Predictions of a model fitted to DFT for real and hypothetical materials:

formula & symmetry & functional & result \\
\hline
HfCo3O5 & Cmcm & ML-r2SCAN+U and HSE06 & intensity of the strongest IR band 1660 km/mol \\
Ge$_{16}$H$_{14}$N$_4$Pt$_2$ & P-1, triclinic & ML-r2SCAN+rVV10 shifted to the HSE06 gap & optical anisotropy Δn (589 nm) 0.72 \\